## SrCd₂SnSe₆ [P1̄, No. 2]
ML-r2SCAN+rVV10 results
effective mass of a hole (m*h): 1.4 m0